| crystal | theory | remark | threshold shift [V] |
|---|---|---|---|
| amorphous SiO2/HfO2 stack with an oxide layer whose cations are 50% lanthanum and 50% cerium at a combined areal density of 10.9×10¹⁴ cm⁻² | ML-r²SCAN | a learned potential made the glass; this method failed a lab check; the HfO2 is largely crystalline | -0.543 |
| amorphous SiO2/HfO2 with a mixed-oxide dipole layer (75% Pr, 25% Zr) | ML-r²SCAN | a learned potential made the glass; this method failed a lab check; the HfO2 is largely crystalline | -0.493 |